## tetragonal MoV2Ge2 (space group No. 127)
ML-DFT-r2SCAN results
position of the lowest plasmon resonance: 20 eV

## tetragonal Li8P5Te (space group No. 82)
ML-DFT-r2SCAN results
position of the lowest plasmon resonance: 6 eV

## cubic SnRh6Sb (space group No. 225)
ML-DFT-r2SCAN results
position of the lowest plasmon resonance: 20 eV

## hexagonal Cu2Co2V9Ta9S12 (space group No. 189)
ML-DFT-r2SCAN results
position of the lowest plasmon resonance: 22 eV

## monoclinic Ag5Au2Sc4 (space group No. 10)
ML-DFT-r2SCAN results
position of the lowest plasmon resonance: 11 eV

## monoclinic ZnNi3P5 (space group No. 15)
ML-DFT-r2SCAN results
position of the lowest plasmon resonance: 21 eV

## orthorhombic Ni9Zn24Ca (space group No. 74)
ML-DFT-r2SCAN results
position of the lowest plasmon resonance: 13 eV

## VIn (space group Pn-3m)
ML-DFT-r2SCAN results
position of the lowest plasmon resonance: 14 eV

## monoclinic Mg2ZrScSi3Rh2 (space group No. 12)
ML-DFT-r2SCAN results
position of the lowest plasmon resonance: 17 eV

## InPt2B (space group Cm)
ML-DFT-r2SCAN results
position of the lowest plasmon resonance: 15 eV

## Sc3Cu4Si2 (space group P-3m1)
ML-DFT-r2SCAN results
position of the lowest plasmon resonance: 15 eV

## tetragonal In8Ir4La (space group No. 139)
ML-DFT-r2SCAN results
position of the lowest plasmon resonance: 13 eV

## tetragonal Ca4Fe5 (space group No. 139)
ML-DFT-r2SCAN results
position of the lowest plasmon resonance: 9 eV

## tetragonal FeSrAsO (space group No. 129)
ML-DFT-r2SCAN results
position of the lowest plasmon resonance: 9 eV

## tetragonal Ga4IrNi5 (space group No. 123)
ML-DFT-r2SCAN results
position of the lowest plasmon resonance: 18 eV

## BaBiAuSi3 (space group Fmmm)
ML-DFT-r2SCAN results
position of the lowest plasmon resonance: 13 eV

## orthorhombic RhTi3 (space group No. 71)
ML-DFT-r2SCAN results
position of the lowest plasmon resonance: 11 eV

## Y8Sc12Si5Ge5C10 (space group P4/mmm)
ML-DFT-r2SCAN results
position of the lowest plasmon resonance: 16 eV

## rhombohedral Zn15W2Y2 (space group No. 166)
ML-DFT-r2SCAN results
position of the lowest plasmon resonance: 14 eV

## monoclinic Mg5InSiIr2Pd2Au3 (space group No. 6)
ML-DFT-r2SCAN results
position of the lowest plasmon resonance: 14 eV

## trigonal Al14U5Sc5 (space group No. 156)
ML-DFT-r2SCAN results
position of the lowest plasmon resonance: 15 eV

## NiMgRhAl (space group Cmmm)
ML-DFT-r2SCAN results
position of the lowest plasmon resonance: 17 eV

## Co4Zn3 (space group I4/mmm)
ML-DFT-r2SCAN results
position of the lowest plasmon resonance: 14 eV

## tetragonal Mn5V4Zr (space group No. 123)
ML-DFT-r2SCAN results
position of the lowest plasmon resonance: 15 eV